Estimates, from a fitted model

Update: Ta0.02V0.98C ML-estimated Knoop hardness is 24.1 GPa.
Thanks — so RbCuHfS3 has an ML-estimated band gap of 1.48 eV, right?
SiMo7 has an ML-estimated indentation hardness of approximately 5.9 GPa.
For the model, YbSb0.6P0.4O4 gets an ML-estimated linear coefficient of thermal expansion of 9 10⁻⁶ K⁻¹.
Take the ML-estimated elastic constant C33 of GdIO to be 55 GPa.
At 300 K, Rb3Be20F14 has an ML-estimated volume per atom of 12.11 Å³.
In Ca2.958Mn0.003Fe0.099Al1.94Si0.99Ge2.01O12 the ML-estimated thermal conductivity k is 5.9 W m⁻¹ K⁻¹ at room temperature.
The ML-estimated index n of Sr2LaSbO6 is 1.94.
Q: What is the ML-estimated energy gap of Nd2Na3B3O9?
A: 4.92 electron-volts.
For the model, F2 gets an ML-estimated Debye temperature Θ_D of 157 kelvin.
Just to confirm, the room-temperature ML-estimated Debye temperature Θ_D of tetragonal La3Cd2Ga2N3 (I4/mmm) is 174 kelvins.
Slide 4: SrFeSiO4 [Pnma] at a glance
ML-estimated temperature of fusion: 1552 kelvins